Mg3HfPb4Cl18 (P3), (2-1-16) surface by ML-DFT (r2SCAN) -> specific surface energy 0.16 J m-2